Estimated by a model fitted to DFT

Q: What does estimated HSE06 give for a Te-vacancy complex (Te_Ge–V_Ge) in α-germanium (remark: shallow levels aren't counted)?
A: The transition level above valence band (0/-1) is 0.23 eV.